Estimates for ideal, clean interfaces

When LaH2(111) (Fm-3m)/HfO2(100) (P42/nmc) is calculated with ML-estimated r2SCAN+rVV10 (remark: this method failed a lab check: work of separation), the work of separation W_sep is 1.64 J/m2.
We ran ML-estimated r2SCAN+rVV10 on LaSn3(111) (Pm-3m)/Co2MnAl(111) (Fm-3m) and found that its work of separation W_sep is 2.87 J/m2.
We ran ML-estimated r2SCAN+rVV10 on YB12(100) (Fm-3m)/ScSe(100) (Fm-3m) and found that its work of separation W_sep is 2.11 J/m2.
We ran ML-estimated r2SCAN+rVV10 on Ag(111) (Fm-3m)/SrSn(111) (Cmcm) and found that its work of separation W_sep is 1.38 J/m2.